Surrogate-model predictions

When the Nb5Se4(110) [I4/m]/Mo(100) [Im-3m] interface is calculated with estimated r²SCAN+rVV10, the work of separation is 2.61 J/m². When the BaCu2O2(001) [I41/amd]/SrS2(001) [I4/mcm] interface is calculated with estimated r²SCAN+rVV10, the work of separation is 1.28 J/m². When the BeO(11−20)–Cd(0001) interface is calculated with estimated r²SCAN+rVV10 (remark: this method failed a lab check: a work of adhesion's change between two substrates), the work of separation is 0.35 J/m². When Fm-3m Cu(110) on P-421c Pd4Se(001) is calculated with estimated r²SCAN+rVV10, the work of separation is 3.56 J/m². When the RuAl(100) [Pm-3m]/Cr3C2(001) [Pnma] interface is calculated with estimated r²SCAN+rVV10, the work of separation is 5.42 J/m². When the Ir(100) [Fm-3m]/TiAlN2(001) [P4/mmm] [rock salt (100)] interface is calculated with estimated r²SCAN+rVV10, the work of separation is 4.11 J/m². When the AcH2(111) [Fm-3m]/Ra(110) [Im-3m] interface is calculated with estimated r²SCAN+rVV10, the work of separation is 0.51 J/m². We ran estimated r²SCAN+rVV10 on the Hf(10-10) [P63/mmc]/Ar(111) [Fm-3m] interface (remark: this method failed a lab check: work of separation) and found that its work of separation is 0.19 J/m². We ran estimated r²SCAN+rVV10 on the Hf3AlN(001) [Cmcm]/Pd3Sn(111) [Pm-3m] interface and found that its work of separation is 3.39 J/m². When the Ti-terminated PbTiO3(100)–Al(111) interface is calculated with estimated r²SCAN+rVV10 (remark: this method failed a lab check: a work of adhesion's change between two substrates), the work of separation is 1.27 J/m². We ran estimated r²SCAN+rVV10 on Fd-3m Si(111) on P-6c2 BaTiSi3O9(0001) and found that its work of separation is 2.39 J/m². We ran estimated r²SCAN+rVV10 on the Nb2Se3(10-1) [P21/m]/YPt3(110) [Pm-3m] interface and found that its work of separation is 1.94 J/m².